Values estimated by a neural network (not simulated directly):

Within ML-HSE06, rhombohedral barium aluminum niobate (Ba2AlNbO6) in R-3 is found to have a predicted Eg (direct) of 4.50 eV.